amorphous HfO2-doped TiO2 (24 mol% HfO2) by ML-r²SCAN+rVV10 (remark: a learned potential made the glass) => Young's modulus E 130 GPa
amorphous SiO2-HfO2-ZrO2 (47 mol% HfO2 and 3 mol% ZrO2, balance SiO2) by ML-r²SCAN+rVV10 (remark: a learned potential made the glass) => Young's modulus E 90 GPa
amorphous Li2O-La2O3-SiO2 (molar ratio 46.7:43.8:9.5) by ML-r²SCAN+rVV10 (remark: a learned potential made the glass) => Young's modulus E 75 GPa
amorphous Se71W21Sb8 by ML-r²SCAN+rVV10 (remark: a learned potential made the glass) => Young's modulus E 26.0 GPa